Estimated by a model fitted to DFT

ML-predicted r2SCAN+rVV10 predicts that the La10Si8O3(10-10)/YAg(100) interface has a work of separation of 1.92 J/m².

ML-predicted r2SCAN+rVV10 predicts that the TiSi2(001) (Fddd)/IrGe4(0001) interface has a work of separation of 2.77 J/m².

ML-predicted r2SCAN+rVV10 predicts that the CuTe(001)/TiB(101) interface has a work of separation of 2.4 J/m².

ML-predicted r2SCAN+rVV10 predicts that the tetragonal HfO2(001)/InGaN2(100) [wurtzite (11-20)] interface has a work of separation of 1.78 J/m².

ML-predicted r2SCAN+rVV10 gives the TaIr3(110)/Bi2Al4O9(010) interface (remark: this method failed a lab check: work of separation) a work of separation of 1.78 J/m².

ML-predicted r2SCAN+rVV10 gives the BaO2(110)/Si(111) interface a work of separation of 0.81 J/m².

ML-predicted r2SCAN+rVV10 gives the LaRh(010)/Ru2B3(10-12) interface a work of separation of 2.95 J/m².

ML-predicted r2SCAN+rVV10 predicts that the TaSi2(0001)/Au(100) interface has a work of separation of 3.03 J/m².

ML-predicted r2SCAN+rVV10 predicts that Cmcm ZrSi(001) on Pmn21 AgCu2PS4(010) (remark: this method failed a lab check: work of separation) has a work of separation of 1.5 J/m².

ML-predicted r2SCAN+rVV10 gives the RuAl(110)/MnP-type IrSi(011) interface (remark: this method has passed no lab check, and failed one on pairs that react) a work of separation of 4 J/m².

ML-predicted r2SCAN+rVV10 predicts that the Ir2P(111)/Al4CO4(110) interface (remark: this method failed a lab check: work of separation) has a work of separation of 0.97 J/m².

ML-predicted r2SCAN+rVV10 gives Pm-3m FeNi3(100) on I-42m Ag2ZnSnS4(001) (remark: this method failed a lab check: work of separation) a work of separation of 2.79 J/m².

ML-predicted r2SCAN+rVV10 predicts that the AuSn(10-10)/PdGe(111) interface has a work of separation of 1.86 J/m².

ML-predicted r2SCAN+rVV10 predicts that the Ge2As2Te5(0001)/tetragonal ZrO2(100) interface has a work of separation of 0.49 J/m².

ML-predicted r2SCAN+rVV10 gives the CoGe(001)/SrS(100) interface (remark: this method failed a lab check: work of separation) a work of separation of 1.34 J/m².

ML-predicted r2SCAN+rVV10 predicts that the Ru(0001)/Cr3C2(001) interface has a work of separation of 5.31 J/m².

ML-predicted r2SCAN+rVV10 predicts that the ThN(100)/Ba2CaWO6(001) interface (remark: this method failed a lab check: work of separation) has a work of separation of 1.84 J/m².

ML-predicted r2SCAN+rVV10 gives the Nb5B6(010)/Ti8C5(01-15) interface a work of separation of 4.62 J/m².

ML-predicted r2SCAN+rVV10 predicts that the WN(10-10)/PtTe(0001) interface has a work of separation of 0.58 J/m².

ML-predicted r2SCAN+rVV10 predicts that the Nb(110)/SiC(110) (zinc blende type) interface (remark: this method failed its lab check) has a work of separation of 3.94 J/m².

ML-predicted r2SCAN+rVV10 gives the FeNi(001)/Ag2F(01-11) interface a work of separation of 2.43 J/m².

ML-predicted r2SCAN+rVV10 predicts that the TmAu(110)/CsAuCl3(001) interface (remark: this method failed a lab check: work of separation) has a work of separation of 1.15 J/m².

ML-predicted r2SCAN+rVV10 predicts that the Nb4AlC3(0001)/Co2Al9(101) interface has a work of separation of 4.17 J/m².

ML-predicted r2SCAN+rVV10 gives the Cr(111)/Zr2Se(010) interface a work of separation of 2.96 J/m².